About these data: all values are estimated by a machine-learned model of the named method and are neither calculated nor measured. Some random noise has been added.

For a Ni–C defect pair (Ni_Cu–C_i) in cuprite Cu2O, the binding energy of the complex (energy cost of separating the pair) for neutral defects expected from surrogate HSE06 hybrid DFT is 1.2 eV.
For an adsorbed Ag atom in the first coordination shell of the Mo vacancy in MoS2 monolayer, the pair binding energy (neutral charge states, negative if unbound) expected from surrogate HSE06 hybrid DFT is 2.8 eV.
Note that the surrogate HSE06 hybrid DFT pair binding energy (neutral pair from neutral constituents, positive if bound) for a calcium-for-gallium substitution complexed with a niobium interstitial in monoclinic InGaZnO4 (P2/m, an ordered alloy) is 3.8 eV.
Within the surrogate HSE06 hybrid DFT approximation, the binding energy (positive if they attract) (between neutral defects) for a Ni substitutional on Mg next to interstitial N in magnesium oxide (MgO) takes the value 4.8 eV.
Based on surrogate HSE06 hybrid DFT, the association energy (positive means attraction) for neutral pair from neutral constituents for Si on Be's site next to interstitial Pd in wurtzite BeO (P63mc) is estimated at about 1.68 eV.
Surrogate HSE06 hybrid DFT binding energy (drop in energy from two distant neutral defects to one neutral pair) for the P_S substitutional defect adjacent to one Sr atom in place of a host W atom in WS2 monolayer: 0.52 eV.
Turning to a complex of a vanadium interstitial and a substitutional Sb impurity at the Se site in 2H-tungsten diselenide, the surrogate HSE06 hybrid DFT pair binding energy (> 0 is attractive) for neutral defects amounts to 1.31 eV.
The predicted binding energy (positive if they attract) (between neutral defects) for a nearest-neighbor Cr_{i}–Li_{Ga} pair in gallium antimonide-I, using surrogate HSE06 hybrid DFT, is 1.8 eV.
We consider the F–Cd complex (F_i–Cd_In) in InP, for which the surrogate HSE06 hybrid DFT pair binding energy (neutral pair from neutral constituents, positive = bound) is 0.4 eV.
For a vacancy–Pd defect pair (Vac(O)–Pd(Sn)) in α-tin monoxide (P4/nmm, No. 129), the surrogate HSE06 hybrid DFT binding energy of the complex for neutral pair from neutral constituents (> 0 is attractive) is about 1.77 eV.
Applied to Bi on Al's site next to P on As's site in zinc-blende AlAs, surrogate HSE06 hybrid DFT gives the binding energy (positive if they attract) (between neutral defects) as about 0.9 eV.
The binding energy (energy released on pairing) for neutral pair from neutral constituents obtained with surrogate HSE06 hybrid DFT for a defect pair of yttrium replacing hafnium and a carbon interstitial (Y_Hf–C_i) in monoclinic hafnium oxide (P21/c) is 2.1 eV.
The value we adopt for the surrogate HSE06 hybrid DFT pairing energy for neutral pair from neutral constituents (positive if bound) of H on O's site next to interstitial Zr in tetragonal SrTiO3 (I4/mcm) is 0.90 eV.
Entry for a complex of O-site Se and an interstitial Na atom in θ-Al₂O₃: surrogate HSE06 hybrid DFT binding energy (positive if they attract) (between neutral defects) = -0.1 eV.
